# Predictions of a model fitted to DFT for possibly hypothetical materials

We ran ML-HSE06 on the $\mathrm{Vac_{Al}}$ defect in KNa$_{2}$AlF$_{6}$ (R3, No. 146) (remark: further charges may be stable) and found that its transition level above valence band (0/-1) is 2.5 eV.

We ran ML-HSE06 on HgB$_{2}$O$_{2}$(OH)$_{4}$ (C2/c, No. 15) and found that its estimated band gap is 4.2 eV.

We ran ML-r2SCAN+rVV10 on monolayer MoS2 on CuZn(110) and found that its unrelaxed work of separation is 0.7 J/m².

We ran ML-r2SCAN+rVV10 with HSE06 band edges on CuAu(101) bonded to BaO-terminated BaZrO$_{3}$(001) and found that its electron barrier is 2.3 eV.

We ran ML-r2SCAN with HSE06 band edges on the $\mathrm{N_{O}}$ defect in Ba$_{2}$SnO$_{4}$ (I4/mmm, No. 139) (in the growth that favours it most) (remark: further charges may be stable) and found that its formation energy with Fermi level in mid gap is 2.5 eV.

We ran ML-r2SCAN on a learned potential's paths on zinc vacancy diffusion in Zn$_{2}$SnSiN$_{4}$ (I$\bar{4}$, No. 82) (ion charge: 2, path: the easiest) and found that its migration barrier is 1.7 eV.

When a dilute Se impurity in Ir (Fm$\bar{3}$m, No. 225) is calculated with ML-r2SCAN, the heat of solution from its element is 2.8 eV.

When a (110)-oriented surface of La$_{3}$Bi (I$\bar{4}$, No. 82) is calculated with ML-r2SCAN, the work function is 2.8 eV.

When GdTiTaO$_{6}$ (P4$_{2}$nm, No. 102) (temperature: 300) is calculated with ML-r2SCAN, the mean lattice thermal conductivity with one isotope of each element at 300 K by the Boltzmann equation in r2SCAN is 4 W/(m K).

When Ti$_{7}$Rh (Cmcm, No. 63) is calculated with ML-r2SCAN, the estimated band gap is 0.0 eV.

We ran ML-PBEsol on Hf4C3N (R-3m) and found that its phonon-limited resistivity at 300 K is 11 μΩ cm.

We ran ML-HSE06 with spin–orbit coupling on ZnSe/Hg0.125Mg0.875Se on InP(110) (remark: this method failed a lab check) and found that its hole barrier from the first layer into the second is 0.6 eV.

We ran ML-HSE06 on Pt(NH$_{3}$)$_{2}$(OH)$_{2}$Cl$_{2}$ (P2$_{1}$/m, No. 11) and found that its estimated band gap is 3.8 eV.

When C$_{7}$H$_{5}$Cl$_{2}$O$_{2}$Re (P2$_{1}$/m, No. 11) is calculated with ML-r2SCAN+rVV10, the energy of formation is -0.3 eV/atom.

When the $\mathrm{Vac_{Ag}}^{0}$ defect in Ba$_{2}$AgPb$_{2}$AsTe$_{3}$ (P$\bar{6}$m2, No. 187) (Ag-rich) is calculated with ML-r2SCAN+rVV10, the defect formation energy is 0.4 eV.

We ran ML-HSE06 on a (11$\bar{2}$2)-oriented surface of ScTiSbO$_{6}$ (P312, No. 149) (from the bulk band edges) and found that its ionization energy is 8.6 eV.

We ran ML-r2SCAN+rVV10 on In$_{7}$Ga$_{22}$Te$_{29}$AuSe (P6$_{3}$mc, No. 186) and found that its bulk modulus is 31 GPa.

We ran ML-r2SCAN+rVV10 with HSE06 band edges on P-62m Pd2Si(10-10) on Pnma CaZrO3(001) (remark: this method failed a lab check) and found that its electron barrier is 1.7 eV.

When a crystalline MoCoN$_{2}$ gate on a-Al$_{2}$O$_{3}$ is calculated with ML-r2SCAN (remark: a learned potential made the glass; this method failed a lab check), the effective work function is 4.0 eV.

When ThMgAsN (R$\bar{3}$m, No. 166) is calculated with ML-r2SCANh (remark: without LO-TO splitting), the top optical phonon is 530 cm-1.

We ran ML-r2SCAN on a (100)-oriented surface of Ni$_{3}$Pt$_{6}$InSn$_{2}$Sb$_{6}$ (Cmcm, No. 63) and found that its adsorption energy of H by r2SCAN is -0.4 eV.

We ran ML-r2SCAN+rVV10 with HSE06 band edges on the $\mathrm{S_{O}}$ defect in V$_{2}$O$_{3}$(SeO$_{3}$)$_{2}$ (P2$_{1}$/c, No. 14) (in the growth that favours it most) (remark: further charges may be stable) and found that its formation energy with Fermi level in mid gap is 3.6 eV.

When the β-Al$_{0.5}$In$_{0.25}$Ga$_{1.25}$O$_{3}$/β-(In$_{x}$Ga$_{1-x}$)$_{2}$O$_{3}$ (x = 0.25) heterojunction, coherently strained to (001)-oriented β-In$_{0.25}$Ga$_{1.75}$O$_{3}$ is calculated with an ML model of a dielectric-dependent hybrid with spin–orbit coupling (remark: this method failed a lab check), the hole barrier from the first layer into the second is 0.0 eV.

We ran ML-r2SCAN+rVV10 on Sb(0001) bonded to HfGeO$_{4}$(001) (remark: this method failed a lab check) and found that its work of separation is 0.3 J/m².